Estimates, from a fitted model

# ML-estimated bandgap [electron volts]; ML-estimated heat of formation [eV/atom]; ML-estimated volume per atom [Å³]; ML-estimated Vickers hardness [GPa]; ML-estimated linear thermal expansion coefficient [10⁻⁶/K]
Ga5RbSe6: 2.19 -0.92 27 1.9 14.8
Mg4SnW3N8: 1.82 -0.83 10.9 14 6.7
CsSm2Li3SeO4: 3.79 -2.64 16.6 3.5 18.7
Ga0.3Fe1.7O3: 2.22 -1.77 10.3 9 9.4
Na2Al2GeSe6: 2.75 -0.98 26 2.2 15.1
Mg0.2Zn0.8HfN2: 2.83 -1.27 12.1 13 6.9
Cr2SrSe4: 1.05 -1.14 23 2.9 11.3
Cd0.5Co0.5S: 1.57 -0.60 20 2.3 8.4
Be3Fe2O18Sn6: 2.86 -2.10 10.6 11 5.9
La1.6Y2.4Ti3O12: 3.78 -3.66 12.2 8.0 10.8
K3.84Tl0.16Li5B3S9: 3.43 -1.20 22 1.4 27.3
BiCu3O6H6Br3: 2.17 -0.95 13.4 2.2 15.5
BiNa2RbCl6: 3.35 -1.66 29 0.64 32.6
V0.008ZnP0.032O: 3.34 -1.82 12.1 5.0 5.1
B0.99Ga0.01P: 2.15 -0.57 11.9 27 3.1
Cs2AgY0.63Sb0.37Br6: 2.63 -1.58 35 1.0 27.7
Ba1.624Sr0.1H2.447F: 3.38 -1.62 18.5 2.5 18.2
Fe2.608Cu0.1528Ni0.2292O4: 1.93 -1.64 10.3 9 9.5
Nd2Ge2Se7: 1.53 -1.19 26 2.5 11.7
In5ClO5 (P21/m): 1.85 -1.64 16.5 4.5 12.5
Be3NaTi2O6: 1.71 -2.91 9.2 12 12.0
DyCe0.7V1.3BiO8: 2.61 -2.78 14.2 5.6 5.9
Cd2Yb2Rb2Ge3S12: 2.35 -1.19 25 2.8 12.9
Cu10Zn2Sb4Se13: 0.97 -0.31 22 2.3 10.9
CuFe0.96Mn0.04O2: 1.29 -1.34 11.4 5.2 7.0
Cd0.9Ba0.1Te: 1.57 -0.63 34 0.80 7.8
Cu2ZnSn0.45Ge0.55S4: 1.80 -0.58 19.3 3.6 9.6
Ga0.9In0.1As: 1.26 -0.39 23 6.1 6.4
SnCu4Zr2Se6: 0.88 -0.78 21 2.5 12.3
Zn0.97Ca0.03O: 3.28 -1.84 12.2 4.6 4.7
S0.55O0.45: 3.22 -0.78 20 1.4 29.5
K1.96Rb0.04PdBr4: 1.75 -1.40 34 0.66 44.3